Estimated by a model fitted to DFT

Compound	Space group	Case	Theory	Result
α-Al2O3	-	extra Ni atom between lattice sites and Y at a site normally held by Al on neighbouring sites	ML-predicted HSE06	reaction energy gain for Y_Al(0) + Ni_i(+3) → Y_Al–Ni_i(+3) 0.31 eV
bulk 2H-WS2	-	Sn-on-W substitution with Cl on the S sublattice as its nearest neighbour	ML-estimated HSE06	complex binding energy with E_F at the valence band's top 0.66 eV
baddeleyite (ZrO2)	-	extra Ni atom between lattice sites directly beside Si occupying one Zr site	estimated HSE06	complex binding energy for total charge 0 1.22 eV
quartz (SiO2)	P3221	F_i-K_i pair	surrogate HSE06	binding energy (positive if they attract) (F_i(-1) + K_i(+1) → F_i–K_i(0)) 1.52 eV
monoclinic HfO2	P21/c	single Fe atom replacing Hf next to substitutional Sc on the Hf site	estimated HSE06	complex binding energy with E_F at the host's own trapped hole's level 0.17 eV
BN	F-43m	Cl_N substitutional defect in the first coordination shell of a single Cu atom replacing B	ML-HSE06	binding energy for Cl_N(+1) + Cu_B(-2) → Cl_N–Cu_B(-1) 2.89 eV
wurtzite GaN	-	Si on Ga's site next to interstitial Cl	estimated HSE06	binding energy associated with Si_Ga(+1) + Cl_i(-1) → Si_Ga–Cl_i(0) 0.64 eV
rutile GeO2	P42/mnm	In substituting for Ge beside In in place of one Ge atom	ML-estimated HSE06	energy lowering upon pairing, In_Ge(-1) + In_Ge(0) → In_Ge–In_Ge(-1) 0.2 eV
beta-SiC	-	Ba_Si-Ti_Si complex	ML-estimated HSE06	binding energy (positive if they attract) (Ba_Si(0) + Ti_Si(0) → Ba_Si–Ti_Si(0)) 0.38 eV
diamond	-	nearest-neighbor pair of a Ni_i interstitial and a V_C vacancy	ML-estimated HSE06	binding energy of the pair in charge state -1 6.17 eV
zinc-blende InP	-	B on In's site next to Be on In's site	estimated HSE06	binding energy for all-neutral constituents -0.16 eV
wurtzite AlN	-	Sb_Al substitutional defect next to the S-on-N substitution	estimated HSE06	reaction energy gain for S_N(+1) + Sb_Al(+2) → S_N–Sb_Al(+3) -1.34 eV
silicon	-	complex of a carbon interstitial and a chromium atom at an interstitial site	ML-HSE06	energy gain upon C_i(0) + Cr_i(+1) → C_i–Cr_i(+1) 1.31 eV
crystalline InGaZnO4, with Ga and Zn ordered in rows	-	Zn_Ga-Be_i complex	ML-estimated HSE06	energy lowering upon pairing, Zn_Ga(-1) + Be_i(+2) → Zn_Ga–Be_i(+1) 1.17 eV
zinc-blende GaAs	F-43m	Zn_Ga-Ni_i pair	ML-estimated HSE06	binding energy associated with Zn_Ga(-1) + Ni_i(0) → Zn_Ga–Ni_i(-1) 0.17 eV